Estimated by a model fitted to DFT

{"compound": "film of Al(100) (Fm-3m) on LaOCl(001) (P4/nmm)", "method": "surrogate r2SCAN+rVV10", "remark": "this method failed a lab check: work of separation", "work of separation [J m⁻²]": 0.31}
{"compound": "film of Pd(111) (Fm-3m) on SrMg2N2(10-11) (P-3m1)", "method": "surrogate r2SCAN+rVV10", "remark": "this method failed a lab check: work of separation", "work of separation [J m⁻²]": 1.75}
{"compound": "film of NbB(010) (Cmcm) on Mo3B2(110) (P4/mbm)", "method": "surrogate r2SCAN+rVV10", "work of separation [J m⁻²]": 5.57}
{"compound": "Imm2 Cu2SnTe3(010) on Fm-3m CaSe(100)", "method": "surrogate r2SCAN+rVV10", "remark": "this method failed a lab check: work of separation", "work of separation [J m⁻²]": 0.4}
{"compound": "V(110) in contact with Sn-ended Zr2SnC(0001) (211 MAX structure)", "method": "surrogate r2SCAN+rVV10", "remark": "this method has passed no lab check, and failed one on pairs that react", "work of separation [J m⁻²]": 3.69}
{"compound": "K(110) in contact with ZrSi(111) (FeB structure)", "method": "surrogate r2SCAN+rVV10", "remark": "this method has passed no lab check, and failed one on pairs that react", "work of separation [J m⁻²]": 0.93}
{"compound": "film of NbRh3(100) (Pm-3m) on Nb2Se(001) (C2/m)", "method": "surrogate r2SCAN+rVV10", "work of separation [J m⁻²]": 2.56}
{"compound": "film of Zr3AlN(010) (Cmcm) on Sc2C(0001) (P-3m1)", "method": "surrogate r2SCAN+rVV10", "work of separation [J m⁻²]": 2.76}
{"compound": "film of AgGaSe2(110) (I-42d) on CsICl2(01-12) (R-3m)", "method": "surrogate r2SCAN+rVV10", "work of separation [J m⁻²]": 0.32}
{"compound": "Hf(0001) in contact with Si2N2O(010) (sinoite structure)", "method": "surrogate r2SCAN+rVV10", "remark": "this method failed its lab check", "work of separation [J m⁻²]": 3.02}
{"compound": "film of Nb(110) (Im-3m) on Ba2ZrO4(001) (I4/mmm)", "method": "surrogate r2SCAN+rVV10", "remark": "this method failed a lab check: work of separation", "work of separation [J m⁻²]": 1.05}
{"compound": "film of Rh(100) (Fm-3m) on TiGa3(112) (I4/mmm)", "method": "surrogate r2SCAN+rVV10", "work of separation [J m⁻²]": 4.9}
{"compound": "film of Na(110) (Im-3m) on BaTiO3(100) (Amm2)", "method": "surrogate r2SCAN+rVV10", "remark": "this method failed a lab check: work of separation", "work of separation [J m⁻²]": 1.27}
{"compound": "film of Si(110) (Fd-3m) on Mg2Ge(110) (Fm-3m)", "method": "surrogate r2SCAN+rVV10", "work of separation [J m⁻²]": 1.86}
{"compound": "film of ZrRu(111) (Pm-3m) on LaCd(110) (Pm-3m)", "method": "surrogate r2SCAN+rVV10", "work of separation [J m⁻²]": 3.3}
{"compound": "P21/m ZrTe3(001) on Fm-3m ScS(100)", "method": "surrogate r2SCAN+rVV10", "work of separation [J m⁻²]": 0.78}
{"compound": "film of Al(110) (Fm-3m) on HfIr3(100) (Pm-3m)", "method": "surrogate r2SCAN+rVV10", "work of separation [J m⁻²]": 5.98}
{"compound": "film of InP(100) (F-43m) on PrOCl(001) (P4/nmm)", "method": "surrogate r2SCAN+rVV10", "work of separation [J m⁻²]": 0.49}
{"compound": "Fdd2 Sr3P4(010) on P4/nmm BiOF(001)", "method": "surrogate r2SCAN+rVV10", "work of separation [J m⁻²]": 0.66}
{"compound": "film of NiAl(110) (Pm-3m) on BaTiF6(01-12) (R-3m)", "method": "surrogate r2SCAN+rVV10", "remark": "this method failed a lab check: work of separation", "work of separation [J m⁻²]": 0.59}
{"compound": "film of PtGe2(110) (Pnnm) on AlB2(10-12) (P6/mmm)", "method": "surrogate r2SCAN+rVV10", "work of separation [J m⁻²]": 1.96}
{"compound": "P63mc MoN(10-10) on F-43m GaAs(110)", "method": "surrogate r2SCAN+rVV10", "remark": "this method failed a lab check: work of separation", "work of separation [J m⁻²]": 1.94}
{"compound": "film of CoCr2O4(110) (Fd-3m) on MgAl2O4(110) (Fd-3m)", "method": "surrogate r2SCAN+rVV10", "work of separation [J m⁻²]": 4.65}
{"compound": "film of V2GaC(10-10) (P63/mmc) on BaO2(110) (I4/mmm)", "method": "surrogate r2SCAN+rVV10", "remark": "this method failed a lab check: work of separation", "work of separation [J m⁻²]": 0.45}
{"compound": "film of TaGe2(0001) (P6222) on HfS2(0001) (P-3m1)", "method": "surrogate r2SCAN+rVV10", "remark": "this method failed a lab check: work of separation", "work of separation [J m⁻²]": 0.76}
{"compound": "film of InBi(102) (P4/nmm) on TbZn(110) (Pm-3m)", "method": "surrogate r2SCAN+rVV10", "work of separation [J m⁻²]": 1.61}
{"compound": "Rh(001) in contact with OsB2(210) (ruthenium diboride structure)", "method": "surrogate r2SCAN+rVV10", "remark": "this method has passed no lab check, and failed one on pairs that react", "work of separation [J m⁻²]": 4.31}
{"compound": "film of Cu2CdGeSe4(001) (I-42m) on Mg3NF3(100) (Pm-3m)", "method": "surrogate r2SCAN+rVV10", "work of separation [J m⁻²]": 0.73}
{"compound": "film of AgAuF4(112) (I4/mcm) on TiO2(101) (I41/amd)", "method": "surrogate r2SCAN+rVV10", "work of separation [J m⁻²]": 0.54}
{"compound": "film of Ti3InN(111) (Pm-3m) on TaB2(0001) (P6/mmm)", "method": "surrogate r2SCAN+rVV10", "work of separation [J m⁻²]": 5.76}
{"compound": "Ga(010) in contact with Ga-ended Ti2GaC(0001) (211 MAX structure)", "method": "surrogate r2SCAN+rVV10", "remark": "this method has passed no lab check, and failed one on pairs that react", "work of separation [J m⁻²]": 2.13}
{"compound": "film of V2GaC(0001) (P63/mmc) on Ta3N5(001) (Cmcm)", "method": "surrogate r2SCAN+rVV10", "remark": "this method failed a lab check: work of separation", "work of separation [J m⁻²]": 4.09}